Surrogate-model predictions for materials that may not exist (not simulated directly)

formula, space group, theory, resistivity times mean free path along worst axis [×10⁻¹⁶ Ω m²]
BBaGe3MnW4, C2/m, ML-r2SCAN+rVV10, 69
HfSc5Te5, C2/m, ML-r2SCAN+rVV10, 47
LaMg2PtZn, P-6m2, ML-DFT-r2SCAN, 18
LaPtCuFe2, P4/nmm, ML-DFT-r2SCAN, 32
Nb3Rh2Zn3, P-62m, ML-DFT-r2SCAN, 21
Cr4LaP4, I4/m, ML-DFT-r2SCAN, 63
CaHfNi2PtRh3, Cm, ML-DFT-r2SCAN, 19
BaCo3Te9, C2/m, ML-DFT-r2SCAN, 85
ZrSc4C2S2, R3m, ML-r2SCAN+rVV10, 115
Hf30Zr8Sb29, P-31m, ML-DFT-r2SCAN, 40
SrMg5Au2, Immm, ML-DFT-r2SCAN, 15
Ag2CuSe8V4, P-4m2, ML-DFT-r2SCAN, 186
C5Cr2Cu4Ta6Ti2, Amm2, ML-DFT-r2SCAN, 45
In4Pd2Te, C2/m, ML-DFT-r2SCAN, 32
C2Mg2Rh5Ti, P4/mbm, ML-DFT-r2SCAN, 37
Ba4In2Sr, R-3m, ML-DFT-r2SCAN, 70
Ca2PdAu3Ag4, P-4m2, ML-DFT-r2SCAN, 21
Ag4Mo2PdPt, P4/mmm, ML-DFT-r2SCAN, 21
ScAuZn, Imma, ML-DFT-r2SCAN, 15
Pd4Sn2Sr, I4/mcm, ML-DFT-r2SCAN, 19
NiPd2, Pnnm, ML-DFT-r2SCAN, 11
Ca18Fe2Ge3Hf4, P4, ML-DFT-r2SCAN, 115
Ag3Mg2Ni8Pb2, P4/mmm, ML-DFT-r2SCAN, 19
SiZr4, Imma, ML-DFT-r2SCAN, 32